{"formula": "La₆Al₂SiNi₅", "sg": "#139", "xc": "ML-r2SCAN", "luminous transmittance of a 10 nm thick film [%]": 23.1}